Ti2S3 [Cc] was studied in ML-r²SCAN, quasi-harmonic to first order, where its αV/3 at 300 K (r2SCAN) equals 11.1 10⁻⁶/K.